Surrogate-model predictions

According to estimated r2SCAN+rVV10, Fd-3m Fe3O4(100) on P4mm BaTiO3(110) (remark: this method failed a lab check: work of separation) has an interface separation energy of 1.52 J m⁻². According to estimated r2SCAN+rVV10, P63/mmc Co(10-11) on C2/m Ni3Sn4(20-1) has an interface separation energy of 2.94 J m⁻². According to estimated r2SCAN+rVV10, Hf (0001) deposited on B-ended aluminium diboride-type AlB<sub>2</sub> (0001) (remark: this method has passed no lab check, and failed one on pairs that react) has a work of interfacial separation per unit area of 5.33 J m⁻². According to estimated r2SCAN+rVV10, CuPd(110) on B-ended MgB2(0001) (aluminium diboride structure) (remark: this method has passed no lab check, and failed one on pairs that react) has a work of interfacial separation per unit area of 4.08 J m⁻². According to estimated r2SCAN+rVV10, NbC (100) (Fm-3m) on a Bi (0001) (R-3m) substrate has an interface separation energy of 0.7 J m⁻². According to estimated r2SCAN+rVV10, MgB<sub>4</sub> (100) (Pnma) on a Bi<sub>2</sub>Te<sub>3</sub> (0001) (R-3m) substrate has an interface separation energy of 0.49 J m⁻². At the estimated r2SCAN+rVV10 level, I4/mcm Ba3SiO5(001) on Fm-3m LaN(100) shows an interface separation energy of 0.69 J m⁻². According to estimated r2SCAN+rVV10, ZrO<sub>2</sub> (001) (P4<sub>2</sub>/nmc) on a Ba<sub>2</sub>ZnSb<sub>2</sub> (010) (Ibam) substrate has an interface separation energy of 0.82 J m⁻². According to estimated r2SCAN+rVV10, SrSn (001) (Cmcm) on a BaCO<sub>3</sub> (001) (Pnma) substrate (remark: this method failed a lab check: work of separation) has an interface separation energy of 0.79 J m⁻². At the estimated r2SCAN+rVV10 level, 4H SiC(10-10) on I4/m Ba2CaWO6(101) shows an interface separation energy of 2.2 J m⁻². According to estimated r2SCAN+rVV10, Pt<sub>2</sub>Ge (10-11) (P-62m) on a Ta (100) (Im-3m) substrate has an interface separation energy of 5.4 J m⁻². At the estimated r2SCAN+rVV10 level, NbAs (103) (I4<sub>1</sub>md) on a Bi<sub>2</sub>SiO<sub>5</sub> (110) (Cmc2<sub>1</sub>) substrate (remark: this method failed a lab check: work of separation) shows an interface separation energy of 0.54 J m⁻². At the estimated r2SCAN+rVV10 level, P-6m2 MoC(10-10) on Fm-3m ErSb(100) shows an interface separation energy of 2.05 J m⁻². At the estimated r2SCAN+rVV10 level, Ti<sub>2</sub>C (110) (Fd-3m) on a Sn (110) (I4<sub>1</sub>/amd) substrate shows an interface separation energy of 3.68 J m⁻². According to estimated r2SCAN+rVV10, PtCoO<sub>2</sub> (0001) (R-3m) on a BaMoO<sub>3</sub> (111) (Pm-3m) substrate has an interface separation energy of 5 J m⁻². At the estimated r2SCAN+rVV10 level, Na<sub>2</sub>PtO<sub>2</sub> (010) (Immm) on a MgH<sub>2</sub> (110) (P4<sub>2</sub>/mnm) substrate shows an interface separation energy of 0.84 J m⁻².